Machine-learning estimates for materials that may not exist

ML-r2SCAN+rVV10 run on Cs2PdO2 (Immm) finished: m_e* = 2.23 mₑ
ML-HSE06 run on YbNpGe2C4 (C2/c, #15) finished: estimated band-gap energy = 0.20 eV
ML-HSE06 run on Ta2Pd3Se8 (Pbam, #55), H_i center (remark: further charges may be stable) finished: (0/1-) level relative to the valence band maximum = 1.13 eV
ML-r2SCAN+D3 run on As16Sb33Se23S28 glass (remark: a learned potential made the glass) finished: formation energy = -0.13 eV/atom
ML-rev-vdW-DF2 run on VPdCl5 (Cmcm, #63) finished: ΔE_f = -1.00 eV/atom
ML-PBEsol run on InTa3S4 (P63/mmc), (10-12) surface finished: surface energy per unit area = 1.03 J m⁻²
ML-r2SCAN+rVV10 with HSE06 band edges run on monolayer MoSi2N4 on Ni(111) (remark: this method failed a lab check) finished: electron Schottky barrier = 0.23 eV
ML-HSE06 run on Fe2Te3SeO12 (Pnma, #62) finished: clamped-ion dielectric permittivity ε(∞) = 4.20
ML-r2SCAN+U run on BaSr5Fe2Sc2O12(001) slab (Amm2, #38) finished: ionisation energy = 3.85 eV
ML-r2SCAN with HSE06 band edges run on CdSb4Se7 (P-3m1, #164), H_i center, at the allowed chemical potentials that minimize its formation energy (remark: further charges may be stable) finished: defect formation energy at mid-gap = 1.23 eV
ML-r2SCAN with HSE06 band edges run on Ni3Sb on SiGe(001) (remark: this method failed a lab check) finished: electron Schottky barrier = 0.72 eV
ML-r2SCAN+U run on CoGeF4 (Pmn21) finished: hole mass = 5.7 mₑ